Properties predicted by machine learning for materials that may not exist:

ML-BEEF-vdW, on RPBE's structures predicts that the (116) surface of ErCo4B4 in P42/nmc has an adsorption energy ΔE_H calculated with the BEEF-vdW functional of -0.63 eV.
ML-r2SCAN meta-GGA gives Rh alloyed with N (T = 800 K) a segregation free energy at grain boundaries (ΔF_seg) of -0.86 eV.
ML-r2SCAN meta-GGA predicts that BiAlSiO5 in P21/c, no. 14 has an effective mass (holes) of 2.72 m₀.
ML-r2SCAN meta-GGA gives MnCr2Co3Sb4As2 in P-4, no. 81 a K0 of 96 GPa.
ML-r²SCAN+rVV10 predicts that CuPd(110) on SnO2(110) (rutile structure) (remark: this method failed a lab check) has an interfacial cleavage energy of 1.63 J m⁻².
ML-r2SCAN meta-GGA gives RbTl(SH)2 in I4/m, no. 87 a K0 of 15.6 GPa.
ML-r²SCAN+rVV10 gives Tl3LaU2Se6 in C2/m, no. 12 an estimated VBM–CBM gap of 0.37 eV.
ML-HSE06, on the structure from r²SCAN+U predicts that KYMn4V2O13 in P1 has a clamped-ion dielectric permittivity ε(∞) of 4.51.
ML-r2SCAN meta-GGA gives CsAuH4 in C2/c, no. 15 an average electron effective mass of 0.86 m₀.
ML-RPBE gives a (0001) slab of ZnTiN2 (zinc titanium nitride) in R-3m, no. 166 a ΔE_OH* (RPBE) of 0.49 eV.
ML-r²SCAN with HSE06's shift predicts that amorphous Si13Te59Se28 (remark: a learned potential made the glass; this method failed a lab check) has an estimated Tauc gap energy ET of 0.77 eV.
ML-DFT-LDA gives Ca15Y5Fe4Au12 in P-3m1 an estimated VBM–CBM gap of 0.00 eV.